Surrogate-model predictions

polar orthorhombic HfO2, Be_Hf-V_O complex by ML-estimated HSE06 => stabilization energy of the pair in Be_Hf(-2) + v_O(+1) → Be_Hf–v_O(-1) 1.2 eV